Estimated by a model fitted to DFT

| Crystal | Space group | Case | Method | Remark | Result |
|---|---|---|---|---|---|
| h-BN | P63/mmc | substitutional carbon on the boron sublattice next to a cobalt atom at an interstitial site | ML-HSE06 | shallow levels aren't counted | +1/0 charge-state transition energy above the VBM 3.42 eV |
| monoclinic HfO2 | P21/c | tantalum in place of one hafnium atom beside substitutional arsenic on the oxygen sublattice | ML-estimated HSE06 | shallow levels aren't counted | transition level above valence band (+2/0) 2.11 eV |
| 4H-silicon carbide | - | complex of a Ga dopant on a Si site and a vanadium dopant on a Si site | estimated hybrid DFT (HSE06) | shallow levels aren't counted | (−1/−2) defect level above the top of the valence band 2.56 eV |
| α-Al2O3 | - | single Cr interstitial with Si at a site normally held by Al as its nearest neighbour | ML-predicted HSE06 | shallow levels aren't counted | transition level above valence band (+1/0) 6.27 eV |
| α-GaN | - | nearest-neighbor pair of interstitial iron and substitutional lithium on the gallium sublattice | ML-estimated HSE06 | shallow levels aren't counted | position of the +1/0 level above the VBM 1.3 eV |
| alpha-quartz SiO2 | P3221 | K interstitial directly beside Na on the Si sublattice | ML-estimated HSE06 | shallow levels aren't counted | transition level above valence band (0/-1) 2.7 eV |
| zinc-blende GaAs | - | Re_Ga-Se_As complex | estimated HSE06 | shallow levels aren't counted | ε(+2/+1) above the valence band maximum 0.16 eV |
| HfZrO4 | Pc | S_O substitutional defect in the first coordination shell of the Na-on-Hf substitution, an ordered alloy | ML-HSE06 | shallow levels aren't counted | +3/+1 ionization level above the VBM 1.74 eV |